These calculated values have been blurred a little, so none is exact.

In this work, the binding energy (positive if they attract) (between neutral defects) for the Ti–O complex (Ti<sub>Si</sub>–O<sub>i</sub>) in 4H-CSi at the approximate HSE06 level is 1.15 eV.
What does approximate r²SCAN give for the unrelaxed work of separation of the Sr<sub>3</sub>Ru/a-ZrO<sub>2</sub> interface (remark: a learned potential made the glass)? 2.3 J/m².
For a system consisting of N on O's site next to Sc on Hf's site in HfZrO4 (Pc, an ordered alloy) (remark: the host may rearrange around N_O–Sc_Hf(+4)), the approximate HSE06 transition level above valence band (+4/+3) is 1.1 eV.
Evaluating the metastable transition level below conduction band (-2/-3) for the Sr–vacancy complex (Sr<sub>Hf</sub>–V<sub>O</sub>) in ordered Hf<sub>0.5</sub>Zr<sub>0.5</sub>O<sub>2</sub> (Pc, no. 7, ordered mixed crystal) with approximate HSE06 gives about -0.12 eV.
The approximate HSE06 value of the transition level above valence band (+1/0) for La on Hf's site next to Ti on Hf's site in HfSiO4 (I41/amd) is 0.38 eV.
For Tl substituting for Ge or Si at the Si<sub>0.75</sub>Ge<sub>0.25</sub>/Si(110) heterointerface (1.19·10¹⁴ at./cm²) (remark: the alloy is an ordered stand-in), the energy relative to the main interface site (in place of Si, in the first atomic layer of Si) at the approximate r²SCAN level of theory is about 0.0 eV.
At the approximate HSE06 level, the migration barrier (in all three dimensions) for H<sub>i</sub> migration in zircon-type O<sub>4</sub>SiZr (q=-1) is about 0.1 eV.
With the approximate HSE06 functional, the transition level below conduction band (+1/0) for the Zn–Cr complex (Zn<sub>Si</sub>–Cr<sub>i</sub>) in diamond cubic Si works out to about 0.74 eV.
